Surrogate-model predictions

aluminium nitride, substitutional Mn on the Al site adjacent to substitutional Mn on the Al site (MnAl–MnAl) / surrogate HSE / binding energy of the complex (energy released on pairing) for Mn_{Al} (q = -1) + Mn_{Al} (q = -1) ⇌ (Mn_{Al}–Mn_{Al}) (q = -2): -0.32 eV
indium monophosphide, interstitial Ba diffusion, q = +2 / ML-predicted r²SCAN / migration barrier: 1.3 eV
diamond cubic Si (Fd-3m), Ti on Si's site next to a vacancy of Si / ML-HSE / binding energy of the complex (energy released on pairing) for Ti_{Si} (q = 0) + Va_{Si} (q = 0) ⇌ (Ti_{Si}–Va_{Si}) (q = 0): 1.21 eV
cubic calcium difluoride, K interstitial adjacent to the Ni interstitial (K_{i}–Ni_{i}) / ML-estimated HSE / binding energy of the complex (energy released on pairing) for neutral pair from neutral constituents: 1.26 eV
monoclinic HfO2 (P21/c), interstitial F next to interstitial Fe / surrogate HSE / binding energy of the complex (energy released on pairing) for F_{i} (q = -1) + Fe_{i} (q = -2) ⇌ (F_{i}–Fe_{i}) (q = -3): 0.09 eV
3C-carborundum (F-43m), substitutional Al on the C site adjacent to substitutional P on the Si site (AlC–PSi) / ML-estimated HSE (remark: shallow levels aren't counted) / transition level ε(+1/0) measured from the VBM: 0.9 eV
MgO (Fm-3m), Y on Mg's site next to interstitial vanadium (V, which isn't a vacancy) / ML-estimated HSE / binding energy of the complex (energy released on pairing) for Fermi energy at the conduction band edge: 1.22 eV
hafnium(IV) silicate (I41/amd), interstitial Ru diffusion, zircon-type, q = 0 / ML-HSE / migration barrier: 0.98 eV
h-BN (P63/mmc), Mg on B's site next to Sc on B's site / ML-estimated HSE / binding energy of the complex (energy released on pairing) for Mg_{B} (q = -1) + Sc_{B} (q = 0) ⇌ (Mg_{B}–Sc_{B}) (q = -1): 0.4 eV
antiferrodistortive strontium titanium trioxide, substitutional Al on the Ti site adjacent to substitutional P on the O site (AlTi–PO) / surrogate HSE / binding energy of the complex (energy released on pairing) for Al_{Ti} (q = -1) + P_{O} (q = -1) ⇌ (Al_{Ti}–P_{O}) (q = -2): 0.03 eV
gallium monoarsenide, substitutional Si on the As site adjacent to substitutional Sr on the Ga site (SiAs–SrGa) / surrogate HSE / binding energy of the complex (energy released on pairing) for Fermi energy at the conduction band edge: -0.55 eV
α-Al2O3 (R-3c), Hf on Al's site next to P on O's site / ML-estimated HSE / binding energy of the complex (energy released on pairing) for Fermi energy at the valence band edge: -1.5 eV
β-gallium sesquioxide, substitutional N on the O site adjacent to the K interstitial (N_{O}–K_{i}) / estimated HSE / binding energy of the complex (energy released on pairing) for N_{O} (q = 0) + K_{i} (q = +1) ⇌ (N_{O}–K_{i}) (q = +1): -0.01 eV
β-trisilicon tetranitride, substitutional Mg on the Si site adjacent to substitutional P on the N site (MgSi–PN) / surrogate HSE (remark: shallow levels aren't counted) / transition level ε(+2/0) measured from the VBM: 1.72 eV
ZnO (P63mc), P migration by the interstitial mechanism, wurtzite, charge +1 / estimated r²SCAN / migration barrier: 1.15 eV
rhombohedral LaAlO3 (R-3c), Mo on Al's site next to interstitial vanadium (V, which isn't a vacancy) / ML-estimated HSE / binding energy of the complex (energy released on pairing) for Mo_{Al} (q = -1) + vanadium_{i} (q = -1) ⇌ (Mo_{Al}–vanadium_{i}) (q = -2): 1.17 eV